Properties predicted by machine learning for possibly hypothetical materials (not simulated directly).

| crystal | symmetry | method | result |
|---|---|---|---|
| orthorhombic AuAlH4 | Pna21 | ML-HSE06 | electronic permittivity 5.96 |
| orthorhombic CaGe3O6 | Immm | ML-PBEsol+U | electronic permittivity 4.47 |
| monoclinic YSiTe3 | P21/c | ML-r2SCAN | electronic permittivity by r2SCAN 9.7 |
| cubic AgCuSb2Se4 | Fd-3m | ML-HSE06, on the structure from r2SCAN+rVV10 | electronic permittivity in HSE06 17.2 |
| cubic calcium pyrovanadate | Fd-3m | ML-r2SCAN | electronic permittivity 7.98 |
| orthorhombic CrIn31P32 | Cmm2 | ML-HSE06 | electronic permittivity 9.2 |
| triclinic ZnGaInTe2Se2 | P1 | ML-HSE06 | electronic permittivity 7.51 |
| triclinic SrRuS2(S2) | P-1 | ML-r2SCAN and HSE06 | electronic permittivity 6.97 |
| NbF5 | C2/c | ML-r2SCAN and r2SCAN+rVV10 | electronic permittivity 2.38 |
| rhombohedral Ca2SbI | R-3m | ML-r2SCAN and r2SCAN+rVV10 | electronic permittivity 6.13 |
| orthorhombic Ba4PNSe | Cmcm | ML-HSE06 | electronic permittivity 6.58 |
| trigonal Au3VO4 | P-3m1 | ML-HSE06 | electronic permittivity 6.14 |
| orthorhombic Ni2La2O5 | Pbam | ML-r2SCAN+U and HSE06 | electronic permittivity 5.10 |
| orthorhombic sodium diuranate | Cmc21 | ML-r2SCAN | electronic permittivity by r2SCAN 4.07 |
| Mo3Se2S10 | P-6m2 | ML-HSE06 | electronic permittivity 7.31 |
| triclinic K2Al3Ga3Te2As4Se2 | P-1 | ML-r2SCAN | electronic permittivity 6.99 |